Estimates from a network trained on simulations for materials that may not exist (not first-principles results):

ML-r2SCAN+rVV10 run on cubic GeS (100) covered by tetragonal Mo3B2 (110) (remark: this method failed a lab check) finished: work of separation = 2.99 J m-2
ML-r2SCAN+rVV10 run on tetragonal CuGaS2 (110) covered by tetragonal TiAl3 (101) (remark: this method failed a lab check) finished: work of separation = 1.93 J m-2
ML-r2SCAN+rVV10 run on orthorhombic PbZrO3 (001) covered by orthorhombic GeAsSe (001) (remark: this method failed a lab check) finished: work of separation = 0.45 J m-2
ML-r2SCAN+rVV10 run on R-3m Y2C(10-14) on I-42d CuTlS2(110), fit 2 (remark: this method failed a lab check) finished: work of separation = 2.70 J m-2
ML-r2SCAN+rVV10 run on hexagonal CdSe (11-20) covered by trigonal SiTe2 (0001) (remark: this method failed a lab check) finished: work of separation = 0.24 J m-2
ML-r2SCAN+rVV10 run on C-type Pr2O3 (110) covered by bcc Nb (110) (remark: this method failed a lab check) finished: work of separation = 1.60 J m-2
ML-r2SCAN+rVV10 run on P-6m2 MoP(10-10) on Fm-3m PbSe(100) (remark: this method failed a lab check) finished: work of separation = 0.64 J m-2
ML-r2SCAN+rVV10 run on tetragonal ZrSiS (001) covered by cubic Cu3TaS4 (110) (remark: this method failed a lab check) finished: work of separation = 0.62 J m-2
ML-r2SCAN+rVV10 run on R3m NiS(10-11) on R-3c InF3(10-14), fit 2 (remark: this method failed a lab check) finished: work of separation = 0.85 J m-2
ML-r2SCAN+rVV10 run on cubic ZrRu (100) covered by orthorhombic W2C (010), fit 4 (remark: this method failed a lab check) finished: work of separation = 5.36 J m-2
ML-r2SCAN+rVV10 run on rhombohedral NiS (11-20) covered by perovskite PrScO3 (100) (remark: this method failed a lab check) finished: work of separation = 1.20 J m-2
ML-r2SCAN+rVV10 run on tetragonal AlGaAs2 (100) [zincblende (110)] covered by cubic La2Hf2O7 (110) (remark: this method failed a lab check) finished: work of separation = 0.95 J m-2
ML-r2SCAN+rVV10 run on bcc Mo (110) covered by columbite CaNb2O6 (110) (remark: this method failed a lab check) finished: work of separation = 1.97 J m-2
ML-r2SCAN+rVV10 run on anti-Ruddlesden-Popper Ca4P2O (001) covered by bcc Li (100), fit 2 (remark: this method failed a lab check) finished: work of separation = 0.69 J m-2
ML-r2SCAN+rVV10 run on P-1 Ca2V2O7(100) on F-43m CdS(110) (remark: this method failed a lab check) finished: work of separation = 0.55 J m-2
ML-r2SCAN+rVV10 run on fluorite CaF2 (110) covered by cubic ZrO2 (110) (remark: this method failed a lab check) finished: work of separation = 1.98 J m-2
ML-r2SCAN+rVV10 run on Pm-3m LaZn(100) on Fm-3m FPa2(110) (remark: this method failed a lab check) finished: work of separation = 2.19 J m-2
ML-r2SCAN+rVV10 run on CrB-type NiB (010) covered by cubic Pd16S7 (110) (remark: this method failed a lab check) finished: work of separation = 2.63 J m-2
ML-r2SCAN+rVV10 run on SiC (110) (F-43m) covered by cubic DyH2 (110) (remark: this method failed a lab check) finished: work of separation = 2.42 J m-2
ML-r2SCAN+rVV10 run on R-3m Ba3Nb2O8(0001) on Fddd SrN6(011) (remark: this method failed a lab check) finished: work of separation = 0.47 J m-2
ML-r2SCAN+rVV10 run on palmierite-type Ba3P2O8 (0001) covered by L21 Co2FeAl (110) (remark: this method failed a lab check) finished: work of separation = 0.46 J m-2
ML-r2SCAN+rVV10 run on cubic SrSe (100) covered by orthorhombic MgGeN2 (010) (remark: this method failed a lab check) finished: work of separation = 0.71 J m-2
ML-r2SCAN+rVV10 run on cubic NaCl (100) covered by rhombohedral RbNdO2 (10-14) (remark: this method failed a lab check) finished: work of separation = 0.44 J m-2
ML-r2SCAN+rVV10 run on R-3m Bi2Se3(0001) on I41/amd Mg2NF(101) (remark: this method failed a lab check) finished: work of separation = 0.43 J m-2
ML-r2SCAN+rVV10 run on tetragonal Cu2ZnSnSe4 (100) covered by rock-salt KF (100) (remark: this method failed a lab check) finished: work of separation = 0.12 J m-2
ML-r2SCAN+rVV10 run on rhombohedral Ga2O3 (0001) covered by tetragonal MoO2 (100) (remark: this method failed a lab check) finished: work of separation = 0.48 J m-2
ML-r2SCAN+rVV10 run on cubic AlP (110) covered by cubic TiN (100) (remark: this method failed a lab check) finished: work of separation = 0.84 J m-2
ML-r2SCAN+rVV10 run on orthorhombic BaI2 (100) covered by cubic ZnS (110) (remark: this method failed a lab check) finished: work of separation = 0.28 J m-2
ML-r2SCAN+rVV10 run on cubic SrN2O6 (110) covered by tetragonal Hf3Si2 (100) (remark: this method failed a lab check) finished: work of separation = 4.45 J m-2
ML-r2SCAN+rVV10 run on α-Mg3Sb2 (0001) covered by tetragonal MoO2 (001) (remark: this method failed a lab check) finished: work of separation = 1.71 J m-2
ML-r2SCAN+rVV10 run on α-BaCu2S2 (001) covered by orthorhombic Y4C5 (100) (remark: this method failed a lab check) finished: work of separation = 2.08 J m-2
ML-r2SCAN+rVV10 run on Fd-3m C(100) on Pna21 CdP2(110) (remark: this method failed a lab check) finished: work of separation = 2.16 J m-2